Surrogate-model predictions

surrogate r²SCAN+rVV10 predicts that the NiSi₂(110) [Fm3̄m]/SrZn₂P₂(0001) [P3̄m1] interface (remark: this method failed a lab check: work of separation) has a W_sep of 0.86 J/m2.
surrogate r²SCAN+rVV10 predicts that the LaRh₂(111) [Fd3̄m]/Ca₄Sb₂O(001) [I4/mmm] interface (remark: this method failed a lab check: work of separation) has a W_sep of 1.53 J/m2.
surrogate r²SCAN+rVV10 predicts that the BaPd(010) [Cmcm]/BN(110) [F4̄3m] interface (remark: this method failed a lab check: work of separation) has a W_sep of 0.96 J/m2.
surrogate r²SCAN+rVV10 predicts that Ce(001) on B-ended ReB2(0001) (rhenium diboride structure) (remark: this method has passed no lab check, and failed one on pairs that react) has a W_sep of 3.79 J/m2.
surrogate r²SCAN+rVV10 gives the Ni₃Si(111) [Pm3̄m]/NiTiO₃(0001) [R3̄] interface (remark: this method failed a lab check: work of separation) a W_sep of 1.33 J/m2.
surrogate r²SCAN+rVV10 predicts that the Cu₃Al(001) [Pmmn]/GeTe(111) [Fm3̄m] interface (remark: this method failed a lab check: work of separation) has a W_sep of 1.18 J/m2.
surrogate r²SCAN+rVV10 predicts that the HoTl(100) [Pm3̄m]/Os(0001) [P6₃/mmc] interface has a W_sep of 3.84 J/m2.
surrogate r²SCAN+rVV10 predicts that the Pd(110) [Fm3̄m]/TiH₂(101) [I4/mmm] interface has a W_sep of 3.49 J/m2.
surrogate r²SCAN+rVV10 predicts that the SrIn₂P₂(101̄0) [P6₃/mmc]/LaCuOSe(100) [P4/nmm] interface has a W_sep of 0.59 J/m2.
surrogate r²SCAN+rVV10 gives the Pt(100) [Fm3̄m]/TlCl(110) [Pm3̄m] interface (remark: this method failed a lab check: work of separation) a W_sep of 1.19 J/m2.
surrogate r²SCAN+rVV10 predicts that the Co₂FeAl(100) [Fm3̄m]/NiF₂(110) [P4₂/mnm] interface (remark: this method failed a lab check: work of separation) has a W_sep of 1 J/m2.
surrogate r²SCAN+rVV10 predicts that the Co₂FeAl(100) [Fm3̄m]/SrPd₂(110) [Fd3̄m] interface has a W_sep of 2.71 J/m2.
surrogate r²SCAN+rVV10 gives the TaIr₃(111) [Pm3̄m]/Bi₂Te₂Se(0001) [R3̄m] interface (remark: this method failed a lab check: work of separation) a W_sep of 1.56 J/m2.
surrogate r²SCAN+rVV10 gives the Dy(0001) [P6₃/mmc]/Cr₃C(011) [Pnma] interface a W_sep of 3.74 J/m2.
surrogate r²SCAN+rVV10 gives the CdS(101̄0) [P6₃mc]/Zn₃Mo₂O₉(001) [P2₁/m] interface a W_sep of 0.67 J/m2.
surrogate r²SCAN+rVV10 gives the PdAs₂(110) [Pa3̄]/LaPd₃(110) [Pm3̄m] interface a W_sep of 2.75 J/m2.